Neither calculated nor measured, every value below is a machine-learned model's estimate of what the named method would find. Some random noise has been added.

For the film-substrate work of separation (including relaxation, with the impurity remaining on the surface where it is more stable) for the gallium(010)/titanium dioxide (110) (rutile structure) stack with C at a dose of 7.8e14 cm^-2 between the layers (remark: not checked against measurements), the estimated r²SCAN value is 0.68 J/m².
Question: For a dopant-vacancy complex of composition S3AlV in Si (remark: all defects neutral), what is the total cluster binding energy in estimated HSE06? Answer: 8.6 eV.
In estimated HSE06, the total cluster binding energy associated with a dopant-vacancy complex of composition BiMgV in α-Ge (remark: all defects neutral) is 3.71 eV.
The association energy for neutral pair from neutral constituents (positive = bound) obtained with estimated HSE06 for Mo on the Zn site adjacent to Pt in an interstitial position (Mo_Zn–Pt_i) in wurtzite zinc oxide is about 1.69 eV.
The table lists the estimated r²SCAN interfacial segregation energy for a single Ru interstitial at the interface of silicon(100) with an overlayer of potassium (remark: an idealized interface) as about -0.8 eV.
[estimated r²SCAN] The dopant segregation energy (best interface site relative to the semiconductor interior, negative if the interface is preferred) for one Mo atom in an interstitial position at the interface between amorphous Ca0.8Ge0.2O1.2 and SiGe(100) (remark: an idealized interface; a learned potential made the glass) is about -0.2 eV.
For a pair made of arsenic on the oxygen site and cadmium on the silicon site in hafnon (hafnium silicate), estimated HSE06 gives the pair binding energy for neutral defects (isolated defects minus complex) as 4.6 eV.
The estimated HSE06 prediction for the binding energy of the complex (positive if bound) for neutral pair from neutral constituents of hydrogen in an interstitial position neighboring a tantalum substitutional ($\mathrm{H_{i}}$–$\mathrm{Ta_{Si}}$) in Si is 1.57 eV.
With the estimated r2SCAN+rVV10 functional, the separation energy per unit area (after relaxation, impurity kept on the side that minimizes the energy) for tungsten(110) on zinc oxide (10-10) (wurtzite type) with 0.93 ML of N between them (remark: this method failed a lab check: a work of adhesion's change between two substrates) works out to 1.5 J/m².
Density functional theory with estimated r2SCAN+rVV10 puts the relaxed film-substrate work of separation for the calcium(111)/Ti-terminated Ti2AlC(0001) (211 MAX type) junction incorporating S at 1.57 monolayer coverage (remark: this method has passed no lab check, and failed one on pairs that react) at 1.9 J/m².
The short answer is that the estimated HSE06 defect binding energy (pair and separate parts all uncharged, positive means bound) for molybdenum diselenide monolayer containing one Li atom in place of a host Mo atom and Pd at a site normally held by Mo as nearest neighbours is 1.2 eV.
The relaxed separation work obtained with estimated r²SCAN for gallium(010) on zirconia(110) (polar orthorhombic hafnia structure) with an amount of H equivalent to 0.58 ML between them (remark: not checked against measurements) is 0.6 J/m².
Next is platinum(111) bonded to yttrium oxyfluoride (0001) (rhombohedral oxyfluoride type) with F at a coverage of 2/3 ML in between (remark: not checked against measurements), where estimated r²SCAN puts the work of separation after relaxation at 0.7 J/m².
For the As–S complex (AsGa–SSb) in zinc-blende GaSb (F-43m), the estimated HSE06 pairing energy (neutral pair from neutral constituents, positive means attraction) is 0.81 eV.
We consider the tin(100)-on-Si-terminated titanium silicon carbide (0001) (312 MAX type) interface carrying 13.3 atoms of H per square nanometre (remark: this method has passed no lab check, and failed one on pairs that react), for which the estimated r2SCAN+rVV10 relaxed interfacial work of separation is about 0.5 J/m².
